ML-r2SCAN+rVV10 predicts that Sr-terminated cubic perovskite-structured SrVO3(001) covered by CoAl(110) (remark: this method failed a lab check) has a separation work of 1.07 J/m².